Neural-network predictions (not calculations)

Compound & Symmetry & System & Functional & Ionization energy [eV] \\
\hline
AgBiS$_{6}$Si$_{2}$ & P2$_{1}$ & (100) slab & ML-r²SCAN+rVV10 & 6.22 \\
Fe2WO6 & Pbcn & (110) surface & ML-r²SCAN+U & 7.48 \\
Pb4Bi2O9 & P-1 & (02-1) surface & ML-r2SCAN & 5.26 \\
AgRb$_{2}$S$_{4}$Sb & Fddd & (001) slab & ML-r2SCAN & 4.80 \\
H$_{5}$IrNa$_{12}$Sn$_{12}$Sr & P4$_{3}$ & (110) slab & ML-r2SCAN & 3.36 \\
NaTe$_{2}$Y & R$\bar{3}$m & (10$\bar{1}$4) slab & ML-r²SCAN+rVV10 & 5.05 \\
Fr2TiS3 & Cmcm & (131) surface & ML-r²SCAN+rVV10 & 4.38 \\
AsGaMg$_{2}$N$_{4}$ & Pmn2$_{1}$ & (110) slab & ML-r2SCAN & 4.76 \\
PtO8 & C2/m & (001) surface & ML-r²SCAN+rVV10 & 6.54 \\
K2Pd3S4 & Fmmm & (001) surface & ML-r²SCAN+rVV10 & 4.02 \\
AgZn2InSe4 & I-42m & (102) surface & ML-r2SCAN & 5.77 \\
CaCe$_{2}$MgN$_{4}$ & R$\bar{3}$m & (01$\bar{1}$8) slab & ML-r²SCAN+rVV10 & 3.52 \\
BaSeO$_{4}$ (barium selenate) & P2$_{1}$/c & (001) slab & ML-r2SCAN & 7.24 \\
N$_{4}$NaSi$_{6}$ & Cc & (010) slab & ML-r2SCAN & 4.51 \\
GaMg$_{3}$Na$_{3}$P$_{4}$ & P6$_{3}$mc & (10$\bar{1}$0) slab & ML-r²SCAN+rVV10 & 3.31 \\
BiNbO4 & P2/c & (010) surface & ML-r2SCAN & 6.35 \\
Cr$_{3}$LaO$_{15}$Si$_{3}$Y$_{2}$ & C2/m & (11$\bar{1}$) slab & ML-r2SCAN & 5.17 \\
CsPbF$_{3}$ (cesium lead trifluoride) & Pm$\bar{3}$m & (111) slab & ML-r2SCAN & 4.63 \\
Ba$_{2}$Bi$_{3}$S$_{7}$SbSe & P2$_{1}$/m & (101) slab & ML-r²SCAN+rVV10 & 5.15 \\
Sr2PaCl8 & C2/m & (11-1) surface & ML-r²SCAN+rVV10 & 4.98 \\
N$_{4}$TiZr$_{2}$ & C2/m & (001) slab & ML-r2SCAN & 5.63 \\
AgMoO$_{6}$P & Pnma & (101) slab & ML-r2SCAN & 6.86 \\
CaSe$_{4}$Sr$_{3}$ & Cmmm & (201) slab & ML-r2SCAN & 4.73 \\
Mo5O14F2 & P21 & (001) surface & ML-r²SCAN+rVV10 & 8.71 \\
AtBi$_{2}$BrO$_{2}$ & Pmma & (101) slab & ML-r²SCAN+rVV10 & 5.85 \\
GaLa$_{2}$O$_{6}$Y & Cmc2$_{1}$ & (010) slab & ML-r2SCAN & 5.82 \\
Na2BeGeTe4 & C2/c & (111) surface & ML-r2SCAN & 4.82 \\
O$_{3}$ThZn & Pnma & (110) slab & ML-r2SCAN & 5.68 \\
Br$_{2}$Ca$_{2}$ClFILi & P2$_{1}$/m & (001) slab & ML-r²SCAN+rVV10 & 7.28 \\
Rb$_{2}$SnZn & Cmcm & (100) slab & ML-r2SCAN & 1.58 \\
Al$_{2}$Ba$_{2}$Te$_{5}$ & Cmc2$_{1}$ & (021) slab & ML-r²SCAN+rVV10 & 4.84 \\
LiIrS2 & R-3 & (01-12) surface & ML-r²SCAN+D4 & 4.78 \\